Neural-network predictions for materials that may not exist (not first-principles results):

With an ML model of a dielectric-dependent hybrid+SOC, we obtain for NaTa0.25Nb0.75O3/AgNbO3 on LSAT(001) (remark: this method failed a lab check) an Ec(AgNbO3) - Ec(NaTa0.25Nb0.75O3) of -0.46 eV.

Calculations on Sr0.5Ca0.5Zr0.75Sn0.25O3/SrHf0.25Ti0.75O3 on SrHf0.25Ti0.75O3(001) with an ML model of a dielectric-dependent hybrid+SOC (remark: this method failed a lab check) yield an Ec(SrHf0.25Ti0.75O3) - Ec(Sr0.5Ca0.5Zr0.75Sn0.25O3) of -2.12 eV.